Neural-network predictions (not first-principles results).

an ML model of the study of adsorption in HSE06+D4 (starting from r2SCAN's structures) gives the (11-20) surface of NaBC (P63/mmc) an adsorption energy of oxygen from HSE06 with the D4 dispersion correction of -0.68 eV. ML-RPBE predicts that the (010) surface of Dy4Ga2Co15As3 (Pmc21) has a H adsorption energy (RPBE) of -0.67 eV. an ML model of the study of adsorption in HSE06 (starting from r2SCAN's structures) predicts that the (01-12) surface of Ti2MoSi2 (P3m1) has a HSE06 ΔE<sub>ads</sub>(F) of -2.22 eV. ML-RPBE gives the (001) facet of SmIr<sub>2</sub>In (Pmma) a H adsorption energy (RPBE) of -0.20 eV. an ML model of the study of adsorption in HSE06 (starting from r2SCAN+rVV10's structures) predicts that the (110) facet of LaGaSb<sub>2</sub> (C222<sub>1</sub>) has an energy of adsorption of CO from the Heyd–Scuseria–Ernzerhof (HSE06) functional of -0.54 eV. an ML model of the study of adsorption in HSE06+D4 (starting from r2SCAN's structures) gives the (31-2) facet of C<sub>2</sub>O<sub>3</sub> (C2/m) an adsorption energy of fluorine from HSE06 with the D4 dispersion correction of 1.46 eV. an ML model of the study of adsorption in HSE06+D4 (starting from r2SCAN's structures) gives the (100) facet of ordered Nb<sub>0.5</sub>Ta<sub>2.5</sub>C<sub>2</sub> (C2/m) an adsorption energy of nitrogen from HSE06 with the D4 dispersion correction of -3.75 eV. an ML model of the study of adsorption in HSE06+D4 (starting from r2SCAN's structures) gives the (1-10) facet of ordered Ba<sub>0.25</sub>Sr<sub>0.75</sub>CoO<sub>3</sub> (P1) an adsorption energy of hydrogen from HSE06 with the D4 dispersion correction of -2.36 eV. ML-RPBE gives the (122) surface of Ti2ZnSi3 (Amm2) a N adsorption energy (RPBE) of -1.04 eV. ML-DFT (r2SCAN) predicts that the (100) surface of PdGeSe (P213) has an adsorption energy of OH calculated with the r²SCAN functional of 0.00 eV. ML-RPBE predicts that the (0001) facet of La<sub>4</sub>Si<sub>5</sub>Ir<sub>2</sub>Pt<sub>5</sub> (P-31m) has a H adsorption energy (RPBE) of -0.33 eV. ML-DFT (r2SCAN) gives the (0001) facet of FrCu<sub>3</sub>SeS (P3m1) an adsorption energy of NH<sub>3</sub> calculated with the r²SCAN functional of -0.58 eV. ML-RPBE gives the (10-10) surface of TaS (P63/mmc) a N adsorption energy (RPBE) of -0.68 eV. ML-RPBE gives the (105) surface of Mn3CoNi2Pt4 (I4/mmm) a H adsorption energy (RPBE) of -0.45 eV. an ML model of the study of adsorption in HSE06+D4 (starting from r2SCAN's structures) predicts that the (100) surface of Zr4LiN3 (Pm-3m) has a HSE06-D4 adsorption energy of CO of -3.54 eV. ML-RPBE gives the (201) facet of Pt<sub>8</sub>Ge<sub>2</sub>P (C2/m) an OH adsorption energy (RPBE) of 0.21 eV.